Estimates, from a fitted model

Columns: ML-estimated Debye temperature θ_D [K]; ML-estimated linear thermal expansion coefficient [×10⁻⁶ K⁻¹]
La₂Cd₃Cu₉Cl₇: 230 20.1
SrN₀.₆Al₀.₄Ge: 318 13.8
La₂MgH₁₆: 425 19.6
FeRh₂: 413 9.8
Cs₀.₈MnPF₀.₂ [P4/nmm, #129]: 234 21.5
LuV6In6: 338 11.0
La₂MgPtO₆: 406 9.8
Zr₂Ni₀.₉₁Fe₀.₀₉: 227 12.5
Y₃Si [Pm-3m, #221]: 292 10.6
Mn₅SiIr₂ [I4/mcm, #140]: 368 12.9
La₀.₉₇Eu₀.₀₃Ni₂As₂: 303 18.6
In₂S₂.₈₈Se₀.₁₂ [R-3m, #166]: 247 12.9
YMg₂In: 301 18.1
Gd₃Si₆Ni₄: 405 11.4
Ba₀.₂Sr₀.₈Pb₃: 133 21.8
TaMnTe₂: 161 9.9
CuGeOs₂: 294 9.1
Mg8Pd5: 311 17.1
FRh0.7Fe2.3: 342 11.9
PrBa₄As₁₂: 224 14.4
NdFe₄Si₄: 511 11.2
Sr₆H₃C₄N₉: 317 16.0
BNiBi2 [P63/mmc]: 181 13.1
andalusite-type Al₂GeO₅: 721 7.1